Surrogate-model predictions

compound; theory; W_sep [J/m2]
trigonal Sb2Te(0001)/cubic CoSi(110) interface; estimated r²SCAN+rVV10; 0.85
hexagonal WC(10-10)/Heusler Co2MnGe(100) interface; estimated r²SCAN+rVV10; 5.45
Fd-3m LaRh2(111) on Cmcm ScGe2(010); estimated r²SCAN+rVV10; 3.18
monoclinic MoO2(10-1)/rhombohedral Zr3O(0001) interface; estimated r²SCAN+rVV10; 4.02